Machine-learning estimates, not calculations

{"compound": "P42/mnm RuO2(101) on P4/mmm NbRu(110)", "method": "ML-r2SCAN+rVV10", "work per unit area to separate the interface into two free surfaces [J m-2]": 4.6}
{"compound": "YSi2(10-10) (P6/mmm) on top of RbO(013) (Immm)", "method": "ML-r2SCAN+rVV10", "remark": "this method failed a lab check: work of separation", "work per unit area to separate the interface into two free surfaces [J m-2]": 0.3}
{"compound": "Co2Si(001) (Pnma) on top of MoO2(100) (P21/c)", "method": "ML-r2SCAN+rVV10", "work per unit area to separate the interface into two free surfaces [J m-2]": 1.9}
{"compound": "LaCuO3(11-20) (R-3c) on top of AgScO2(0001) (R-3m)", "method": "ML-r2SCAN+rVV10", "remark": "this method failed a lab check: work of separation", "work per unit area to separate the interface into two free surfaces [J m-2]": 1.3}
{"compound": "V3Sn(110) (Pm-3n) on top of NiSi3P4(102) (I-42m)", "method": "ML-r2SCAN+rVV10", "remark": "this method failed a lab check: work of separation", "work per unit area to separate the interface into two free surfaces [J m-2]": 4.7}
{"compound": "P6/mmm NbB2(0001) on R-3m PdCoO2(01-12)", "method": "ML-r2SCAN+rVV10", "work per unit area to separate the interface into two free surfaces [J m-2]": 4}
{"compound": "Hf(10-11) (P63/mmc) on top of PtGe(101) (Pnma)", "method": "ML-r2SCAN+rVV10", "work per unit area to separate the interface into two free surfaces [J m-2]": 4.1}
{"compound": "Pd3B(010) (Pnma) on top of Rb2S(111) (Fm-3m)", "method": "ML-r2SCAN+rVV10", "remark": "this method failed a lab check: work of separation", "work per unit area to separate the interface into two free surfaces [J m-2]": 1}
{"compound": "Co(111) (Fm-3m) on top of GaSe(0001) (P-6m2)", "method": "ML-r2SCAN+rVV10", "remark": "this method failed a lab check: work of separation", "work per unit area to separate the interface into two free surfaces [J m-2]": 0.7}
{"compound": "LaH2(110) (Fm-3m) on top of SrZrO3(001) (Pnma)", "method": "ML-r2SCAN+rVV10", "remark": "this method failed a lab check: work of separation", "work per unit area to separate the interface into two free surfaces [J m-2]": 1.3}
{"compound": "Ag(001) on Ti-ended Ti2SnC(0001) (211 MAX structure)", "method": "ML-r2SCAN+rVV10", "remark": "this method has passed no lab check, and failed one on pairs that react", "reversible work per unit area to separate the interface into two free surfaces [J m-2]": 3.4}
{"compound": "Fm-3m Rh2P(110) on Fm-3m MnS(100)", "method": "ML-r2SCAN+rVV10", "remark": "this method failed a lab check: work of separation", "work per unit area to separate the interface into two free surfaces [J m-2]": 1.3}